Approximate values: calculated results with some random noise added.

The approximate HSE06+SOC result for the conduction band offset E_c(In₀.₄₃₇₅Al₀.₅₆₂₅As) − E_c(GaAs₀.₅Sb₀.₅) of GaAs₁₋ₓSbₓ (x = 0.5)/InₓAl₁₋ₓAs (x = 0.4375) on InP(110) is 0.20 eV.
If approximate HSE06+SOC is used for Zn0.8125Mg0.1875Se/Zn0.1875Mg0.8125S0.75Se0.25 on GaAs(001), the resulting conduction band offset E_c(Zn₀.₁₈₇₅Mg₀.₈₁₂₅S₀.₇₅Se₀.₂₅) − E_c(Zn₀.₈₁₂₅Mg₀.₁₈₇₅Se) is 0.44 eV.
Going by approximate HSE06+SOC, the conduction band offset E_c(In₀.₇₅Al₀.₁₂₅Ga₀.₁₂₅As) − E_c(InAs) for InAs/In₀.₇₅Al₀.₁₂₅Ga₀.₁₂₅As on InAs(001) should be 0.12 eV.
Approximate HSE06+SOC conduction band offset E_c(Si₀.₆₈₇₅Ge₀.₃₁₂₅) − E_c(Ge) for Ge/Si₁₋ₓGeₓ (x = 0.3125) on Ge(001): -0.61 eV.
Within approximate HSE06+SOC, the conduction band offset E_c(GaSb) − E_c(In₀.₁₈₇₅Al₀.₈₁₂₅As₀.₁₂₅Sb₀.₈₇₅) for In₀.₁₈₇₅Al₀.₈₁₂₅As₀.₁₂₅Sb₀.₈₇₅/GaSb on InAs(001) comes to about -0.3 eV.
Approximate dielectric-dependent hybrid+SOC predicts the conduction band offset E_c(β-Al₁.₅Ga₀.₅O₃) − E_c(β-Al₁.₂₅In₀.₂₅Ga₀.₅O₃) for β-Al₁.₂₅In₀.₂₅Ga₀.₅O₃/β-(AlₓGa₁₋ₓ)₂O₃ (x = 0.75) on β-Al₁.₅Ga₀.₅O₃(001) to be 0.74 eV.
The conduction band offset E_c(Hg₀.₁₂₅Cd₀.₈₇₅S) − E_c(MgS₀.₈₁₂₅Te₀.₁₈₇₅) for MgS₁₋ₓTeₓ (x = 0.1875)/HgₓCd₁₋ₓS (x = 0.125) on InP(110), according to approximate HSE06+SOC, is -1.25 eV.
[approximate HSE06+SOC] The conduction band offset E_c(In₀.₀₆₂₅Al₀.₅₆₂₅Ga₀.₃₇₅As₀.₇₅P₀.₂₅) − E_c(AlAs₀.₅₆₂₅P₀.₄₃₇₅) for AlAs0.5625P0.4375/In0.0625Al0.5625Ga0.375As0.75P0.25 on GaP0.9375Sb0.0625(001) is about 0.19 eV.
Within approximate dielectric-dependent hybrid+SOC, the conduction band offset E_c(β-Ga₂O₃) − E_c(β-Al₁.₂₅Ga₀.₇₅O₃) for β-(AlₓGa₁₋ₓ)₂O₃ (x = 0.625)/β-Ga₂O₃ on β-Al₀.₇₅Ga₁.₂₅O₃(2̄01) comes to -1.16 eV.
The approximate HSE06+SOC data give the conduction band offset E_c(Ge) − E_c(Si₀.₂₈₁₂₅Ge₀.₅₉₃₇₅Sn₀.₁₂₅) for Si₀.₂₈₁₂₅Ge₀.₅₉₃₇₅Sn₀.₁₂₅/Ge on Ge(001) as 0.26 eV.
What does approximate dielectric-dependent hybrid+SOC give for the conduction band offset E_c(CaZrO₃) − E_c(PbHfO₃) of PbHfO₃/CaZrO₃ on PbHfO₃(001) (remark: this method failed a lab check: barrier for electrons)? 1.1 eV.
[approximate HSE06+SOC] The conduction band offset E_c(GaAs₀.₄₃₇₅Sb₀.₅₆₂₅) − E_c(In₀.₃₇₅Ga₀.₆₂₅As) for In0.375Ga0.625As/GaAs0.4375Sb0.5625 on InP(001) is about 0.43 eV.
